Estimated by a model fitted to DFT

Cr₂AlC(10-10) (P6₃/mmc)/ZnSnP₂(101) (I-42d) interface by surrogate r2SCAN+rVV10 (remark: this method failed a lab check: work of separation) -> work of separation 1.6 J/m²
Fm-3m CaF2(110) on P2/c Lu2WO6(001) by surrogate r2SCAN+rVV10 -> work of separation 1.8 J/m²
P63/mmc Co(10-11) on Fm-3m NaI(110) by surrogate r2SCAN+rVV10 (remark: this method failed a lab check: work of separation) -> work of separation 0.8 J/m²
CaAg(010) (Cmcm)/Ru(10-10) (P6₃/mmc) interface by surrogate r2SCAN+rVV10 -> work of separation 2.7 J/m²
Rh(001) bonded to Ta₂C(0001) by surrogate r2SCAN+rVV10 (remark: this method has passed no lab check, and failed one on pairs that react) -> work of separation 6.8 J/m²
HfSi(110) (Pnma)/AlN(11-20) (P6₃mc) interface by surrogate r2SCAN+rVV10 (remark: this method failed a lab check: work of separation) -> work of separation 1.7 J/m²
MgB₄(001) (Pnma)/CaAl₄O₇(100) (C2/c) interface by surrogate r2SCAN+rVV10 -> work of separation 1.3 J/m²
HfRu(100) (Pm-3m)/BaMg₂Bi₂(0001) (P-3m1) interface by surrogate r2SCAN+rVV10 (remark: this method failed a lab check: work of separation) -> work of separation 2.4 J/m²
Mg₂GeO₄(110) (Fd-3m)/BP(110) (F-43m) interface by surrogate r2SCAN+rVV10 -> work of separation 2.1 J/m²
CrB₄(101) (Pnnm)/YRh₂(100) (Fd-3m) interface by surrogate r2SCAN+rVV10 -> work of separation 3.9 J/m²
Pmc21 ScAlN2(010) [wurtzite (10-10)] on Immm LiC(101) by surrogate r2SCAN+rVV10 -> work of separation 1.7 J/m²
R3m RbIO3(11-20) on I4/mmm La2O2Te(103) by surrogate r2SCAN+rVV10 -> work of separation 0.7 J/m²